Neural-network predictions for real and hypothetical materials.

ML-r2SCAN+rVV10 run on rhombohedral NdAlO3(10-11)/monoclinic ZrSe3(001) interface (remark: this method failed a lab check) finished: work of interfacial separation = 0.4 J m-2
ML-r2SCAN+rVV10 run on amorphous silicon boron scandium oxide (Si0.55B0.31Sc0.14O1.775) (remark: a learned potential made the glass) finished: density (d) = 2.3 g cm⁻³
ML-HSE06 with spin–orbit coupling run on interface of Al0.125Ga0.875As0.5625Sb0.4375 with GaSb on a (001) InP substrate (remark: this method failed a lab check) finished: Ec(GaSb) - Ec(Al0.125Ga0.875As0.5625Sb0.4375) = 0.3 eV
ML-HSE06 with spin–orbit coupling run on interface of InGaP (In content 43.75%) with In0.375Al0.625As0.8125Sb0.1875 on a (110) In0.875Al0.125As substrate (remark: this method failed a lab check) finished: Ec(In0.375Al0.625As0.8125Sb0.1875) - Ec(In0.4375Ga0.5625P) = 0.4 eV
ML-r2SCAN+rVV10 run on rhombohedral BaCdInSn2Bi8 in R3m, neutral bismuth vacancy defect (Vac_Bi), Bi-rich finished: formation enthalpy = 0.4 eV
ML-r²SCAN run on crystalline MoNi/a-ZrO2 interface, with 7 O/nm² at the interface (remark: a learned potential made the glass; this method failed a lab check) finished: effective work function (EWF) = 4.8 eV
ML-r²SCAN run on trigonal AcZrSbO6 in P-31c, neutral actinium vacancy defect (Vac_Ac), Ac-rich finished: formation enthalpy = 15.1 eV
ML-r²SCAN run on NiCuZnAl in P4mm finished: bulk modulus K = 153 GPa
ML-DD-RSH-CAM run on AgCuWS4 in I222, W on S's site (remark: further charges may be stable) finished: (0/-) thermodynamic transition level above the valence band edge = 2.0 eV
an ML model of the study of a defect (r2SCAN, against HSE06's band edges) run on triclinic K2PbO2 in P-1, nitrogen replacing oxygen (N_O) (remark: further charges may be stable) finished: mid-gap defect formation energy in the most favourable chemical-potential limit = 2.9 eV
ML-r2SCAN+U+rVV10 run on monoclinic Ni(NO3)2·2H2O in P2_1/c finished: conduction-band effective mass = 9 mₑ
ML-r2SCAN+rVV10 run on single-layer SnS contacted by RhTe2 finished: Wad (unrelaxed) = 0.4 J m-2